crystal; functional; remark; density (d) [g/cm3]
amorphous bismuth lead zirconium oxide (Pb/(Bi+Pb+Zr) = 0.28, Zr/(Bi+Pb+Zr) = 0.12); ML-r²SCAN+rVV10; a learned potential made the glass; 7.89